* Ba2Hg2MgSe5 (space group I-4m2, no. 119), Ba_Mg + Mg_Ba antisite pair, charge: 0: ML-r2SCAN+rVV10 swap energy ΔE_swap for two nearby atoms 1.9 eV
* Pd3NiTe8 (space group C2/m, no. 12), Pd_Te + Te_Pd antisite pair, charge: 0: ML-DFT (r2SCAN) swap energy ΔE_swap for two nearby atoms 1.4 eV
* ErTl3Se3 (space group Ibam, no. 72), Er_Tl + Tl_Er antisite pair, charge: 0: ML-DFT (r2SCAN) swap energy ΔE_swap for two nearby atoms 1.5 eV
* FrUSbO6 (space group Imma), U and Fr on each other's sites, charge: 0: ML-DFT (r2SCAN) swap energy ΔE_swap for two nearby atoms 5.5 eV
* Mo2SrO4 (space group Pbcm, no. 57), Mo_Sr + Sr_Mo antisite pair, charge: 0: ML-DFT (r2SCAN) swap energy ΔE_swap for two nearby atoms 4.5 eV
* AuPdLi2Na4 (space group Amm2, no. 38), Li_Na + Na_Li antisite pair, charge: 0: ML-DFT (r2SCAN) swap energy ΔE_swap for two nearby atoms 0.0 eV
* VZnC (space group P2/m), Zn and C on each other's sites, charge: 0: ML-DFT (r2SCAN) swap energy ΔE_swap for two nearby atoms 3.2 eV
* Ti3Cu3TeAs8 (space group P-3m1), As and Te on each other's sites, charge: 0: ML-DFT (r2SCAN) swap energy ΔE_swap for two nearby atoms 0.3 eV